Machine-learning estimates, not calculations

## P4/nmm BiOF(001) on I-4 Cu2ZnSnS4(001)
ML-r2SCAN+rVV10 results
work of separation W_sep: 0.67 J m-2